Formula & Symmetry & System & Method & Remark & Transition level above valence band (0/-1) [eV] \\
\hline
GaVO$_4$ (gallium orthovanadate) & #2 & point defect Mn$_{Ga}$ & ML-DFT-HSE06 & further charges may be stable & 2.95 \\
SrTiTeO$_6$ & #149 & point defect As$_{Te}$ & ML-DFT-HSE06 & further charges may be stable & 1.11 \\
Li$_3$BO$_3$ (trilithium borate) & #14 & point defect Co$_{Li}$ & ML-DFT-HSE06 & further charges may be stable & 5.92 \\
SnS$_2$ (stannic sulfide) & #164 & point defect Sb$_{Sn}$ & ML-r2SCAN+rVV10 with HSE06 band edges & further charges may be stable & 1.80 \\
hexagonal gadolinium trichloride & - & point defect Cl$_{i}$ & ML-r2SCAN+rVV10 with HSE06 band edges & further charges may be stable & 2.42 \\
ScBO$_3$ (scandium orthoborate) & #167 & point defect Si$_{B}$ & ML-r2SCAN with HSE06 band edges & further charges may be stable & 5.00 \\
beta-calcium tetraborate & - & point defect Li$_{Ca}$ & ML-DD-RSH-CAM & further charges may be stable & 2.27 \\
SiP$_2$O$_7$ (silicon diphosphate) & #176 & point defect B$_{Si}$ & ML-DFT-HSE06 & further charges may be stable & 1.62 \\
SiC (carborundum) & #186 & point defect Al$_{C}$ & ML-DFT-r2SCAN & further charges may be stable & 1.96 \\
BaSi$_7$N$_{10}$ & #7 & point defect Sn$_{Si}$ & ML-r2SCAN with HSE06 band edges & further charges may be stable & 4.21 \\
RbAsSe$_2$ & #185 & point defect O$_{Se}$ & ML-DD-RSH-CAM & further charges may be stable & 2.32 \\
In$_3$PO$_4$ & #173 & point defect Mg$_{In}$ & ML-DD-RSH-CAM & further charges may be stable & 0.91 \\
BaZnF4 & Cmc21 & K on Ba's site & ML-DD-RSH-CAM & further charges may be stable & 2.80 \\
BaHfSeS$_2$ & #19 & point defect Se$_{S}$ & ML-DFT-HSE06 & further charges may be stable & 2.15 \\
InP (indium monophosphide) & #216 & point defect Ge$_{P}$ & ML-r2SCAN+rVV10 with HSE06 band edges & further charges may be stable & 0.28 \\
MoCr11Si24 & F222 & In on Cr's site & ML-DFT-HSE06 & further charges may be stable & 0.28 \\